Estimated by a model fitted to DFT

estimated r2SCAN+rVV10 predicts that orthorhombic InPO4(011) grown on tetragonal BaO2(001) has a work per unit area to separate the interface into two free surfaces of 0.6 J m⁻².
estimated r2SCAN+rVV10 gives cubic YIr2(111) grown on cubic TbHg(110) a work per unit area to separate the interface into two free surfaces of 3.1 J m⁻².
estimated r2SCAN+rVV10 predicts that tetragonal TiSb2(101) grown on tetragonal BPO4(100) (remark: this method failed a lab check: work of separation) has a work per unit area to separate the interface into two free surfaces of 0.4 J m⁻².
estimated r2SCAN+rVV10 predicts that α-Ti3SiC2(0001) grown on cubic ZrB12(111) has a work per unit area to separate the interface into two free surfaces of 8.4 J m⁻².
estimated r2SCAN+rVV10 gives F-43m GaP(100) on F-43m GaN(100) a work per unit area to separate the interface into two free surfaces of 2.8 J m⁻².
estimated r2SCAN+rVV10 gives cubic La(111) grown on cubic FeNi3(111) a work per unit area to separate the interface into two free surfaces of 3.5 J m⁻².
estimated r2SCAN+rVV10 predicts that a film of TiAl(101) on Li-terminated LiAlO2(101) (remark: this method failed a lab check: a work of adhesion's change between two substrates) has a reversible work per unit area to separate the interface into two free surfaces of 1.1 J m⁻².
estimated r2SCAN+rVV10 predicts that cubic HfN(100) grown on orthorhombic perovskite NdRhO3(100) (remark: this method failed a lab check: work of separation) has a work per unit area to separate the interface into two free surfaces of 3.5 J m⁻².